# Output of a DFT surrogate for real and hypothetical materials (not simulated directly)

orthorhombic TlAsSe₂ (space group Pbca, No. 61), vacant Se site | ML-HSE06 hybrid DFT (remark: further charges may be stable) | transition level above valence band (+1/0): 0.6 eV
NaMgN (space group F-43m) | ML-r2SCAN meta-GGA | formation energy: -0.4 eV/atom
orthorhombic CaWO₄ (calcium tungstate) (space group Cmc2₁, No. 36) | ML-HSE06 with spin-orbit coupling where it matters, over all directions | mean electron effective mass: 1.1 m_e
Ge–Si–As–Te–Se glass (13 at.% Ge, 6 at.% Si, 28 at.% As, 46 at.% Te and 7 at.% Se) | an ML model of a learned potential | density: 4.9 g/cm³
Pd₂B/InAlP₂(110) Schottky contact | ML-r²SCAN with HSE06 band edges (remark: this method failed a lab check) | electron barrier: 1.1 eV
Hf4Ti7SnS24 (space group P1) | ML-HSE06 hybrid DFT | electronic permittivity: 9
hexagonal RaAl₂O₄ (space group P6₃22, No. 182) | ML-r2SCAN meta-GGA | electronic permittivity: 2.9
bilayer HgBi2S4 | ML-r²SCAN+rVV10 (remark: this method failed a lab check) | work of separation: 0.50 J/m²
Pt₃Si/GaP(110) Schottky contact | ML-r²SCAN with HSE06 band edges (remark: this method failed a lab check) | electron barrier: 1.3 eV
cubic Sr₃Mg₃SiTe₃O₁₇ (space group Ia3̄d, No. 230) | ML-r²SCAN+rVV10 | predicted band gap: 3.4 eV
P3̄m1 La₂O₂S(0001)/Pm3̄m SrTiO₃(110) stack | ML-r²SCAN+rVV10 (remark: this method failed a lab check) | work of separation: 1.3 J/m²
C13H13Cl2NO (space group P21) | ML-r²SCAN+rVV10 | predicted band gap: 3.6 eV
KInGe4 (space group Fdd2) | ML-r2SCAN meta-GGA | shear modulus: 27 GPa
tetragonal CsLiCdGeP₄ (space group I4̄, No. 82), temperature: 300 | ML-r2SCAN meta-GGA | mean lattice thermal conductivity with one isotope of each element at 300 K by the Boltzmann equation in r2SCAN: 1.8 W/(m K)
KNaZn2P2 (space group P4mm) | ML-r²SCAN+rVV10 | mean electron effective mass: 0.26 m_e
OsO₂/3C-SiC(110) Schottky contact | ML-r²SCAN with HSE06 band edges (remark: this method failed a lab check) | electron barrier: 0.8 eV
orthorhombic KFeAlH₆ (space group Imma, No. 74) | ML-r2SCAN meta-GGA | formation energy: -0.2 eV/atom
cubic K₃Al₃Ge₁₂Si₈ (space group Pm3̄n, No. 223), temperature: 300 | ML-r2SCAN meta-GGA | mean lattice thermal conductivity with one isotope of each element at 300 K by the Boltzmann equation in r2SCAN: 6 W/(m K)
PdCu on Si(111), with segregated Ga | ML-r2SCAN meta-GGA | interface energy: -0.8 J/m²
trigonal Al₆As₃AuSe₃S₆ (space group P3, No. 143) | ML-r²SCAN+rVV10 | formation energy: -0.8 eV/atom
Pnnm PtGe₂(110)/P3̄m1 CaZn₂As₂(101̄1) Schottky contact | ML-r²SCAN+rVV10 with HSE06 band edges (remark: this method failed a lab check) | electron barrier: 1.0 eV
triclinic K₇Al₃Cu₃O₂F₂₀ (space group P1, No. 1), Cu vacancy migration, ion charge: 2, path: the easiest | ML-HSE06 on a learned potential's paths | migration barrier: 1.5 eV
monoclinic Rb₂KPaO₄ (space group P2/m, No. 10), temperature: 300 | ML-r2SCAN meta-GGA | mean lattice thermal conductivity with one isotope of each element at 300 K by the Boltzmann equation in r2SCAN: 2.6 W/(m K)
Ga in Cu at 400 K | ML-r2SCAN meta-GGA | free energy of segregation to grain boundaries: -0.2 eV
Mg4Te3S (space group P-43m) | ML-r²SCAN+rVV10 | hole mass: 1.1 m_e
junction between LaInO₃ and PbSnO₃, strained to LaInO₃ (001) | an ML model of a dielectric-dependent hybrid with spin–orbit coupling (remark: this method failed a lab check) | hole barrier from the first layer into the second: -0.4 eV
Rh2PtIn (space group P4/mmm) | ML-r2SCAN meta-GGA | shear modulus: 82 GPa
amorphous Si88Ti12 oxynitride with 22% N | ML-r2SCAN meta-GGA (remark: a learned potential made the glass) | formation energy: -2.4 eV/atom
Zn5TeSe4 (space group R3m) | ML-DD-r²SCANH with spin-orbit coupling | predicted band gap: 1.6 eV
P6/mmm NbB₂(112̄0)/I4̄2d CuInS₂(110) stack, fit 2 | ML-r²SCAN+rVV10 (remark: this method failed a lab check) | work of separation: 1.8 J/m²
Zr–Ge–Te–Se glass (24 at.% Zr, 12 at.% Ge, 41 at.% Te and 23 at.% Se) | ML-r²SCAN+rVV10 (remark: a learned potential made the glass) | density: 5.3 g/cm³
tetragonal Gd₃Fe₆Ge₈Au₂ (space group I4/mmm, No. 139) | ML-DFT (PBEsol) | phonon-limited resistivity at 300 K: 70 μΩ cm